Machine-learning estimates (not simulated directly):

Crystal, Space group, Case, Method, Remark, Defect formation energy at mid-gap under the most favorable growth conditions [eV]
beryllium aluminate, Fd-3m, Pd interstitial (Pd(i)), "an ML model of the study of a defect (r2SCAN, against HSE06's band edges)", further charges may be stable, 8.3